Neither calculated nor measured, every value below is a machine-learned model's estimate of what the named method would find. Some random noise has been added.

For the Be/Ge (111) heterointerface hosting scandium at an interstitial site (remark: an idealized interface), we find the ML-predicted r2SCAN bulk-to-interface transfer energy (dopant energy at the best interface site minus that in the semiconductor) to be -1.6 eV.
Property: minimum segregation energy (interface minus semiconductor interior, at the most favourable site); system: the Mo_i defect located at the Ge (110)/Na boundary (remark: an idealized interface); ML-predicted r2SCAN value: about -2.4 eV.
Using ML-predicted r2SCAN, we find that the best-site segregation energy for an extra ruthenium atom between lattice sites at the buried interface of Ti-covered Si (110) (remark: an idealized interface) is -2.46 eV.
According to ML-predicted r2SCAN, the segregation energy (minimum dopant energy over interface sites minus its energy within the semiconductor) for the Ge_Si substitutional defect sitting between the NiGa (CsCl type) film and the Si (100) surface (remark: an idealized interface) equals 0.1 eV.
